Rough figures, taken from calculations and perturbed at random

o-HfO2 (Pca2_1), H–N complex (H_i–N_O); approximate HSE06 (remark: the host may rearrange around N_O–H_i(+6); N_O–H_i(+6) may not be converged); trap level E_t − E_v (+6/+4) 1.4 eV